According to ML-r²SCAN, non-crystalline Ti0.83Ba0.17O1.83 (remark: a learned potential made the glass) has a total dielectric constant (electronic + ionic) of 26.0. According to ML-HSE06+SOC, InxGa1−xAs (x = 0.375)/GaAs1−xSbx (x = 0.4375), coherently strained to (110)-oriented ZnS0.25Te0.75 (remark: this method failed a lab check) has a valence-band edge of In0.375Ga0.625As above that of GaAs0.5625Sb0.4375 of -0.32 eV. According to ML-r²SCAN with HSE06 band edges, a Pd3B contact on diamond(110) (remark: this method failed a lab check) has an n-type Schottky barrier of 4.18 eV. At the ML-r²SCAN with hybrid band edges level, amorphous Si0.6Ge0.4O0.97N0.42 on 4H-SiC (remark: a learned potential made the glass; this method failed a lab check) shows a conduction band discontinuity (Si0.6Ge0.4O0.97N0.42 relative to 4H-SiC) of 1.37 eV.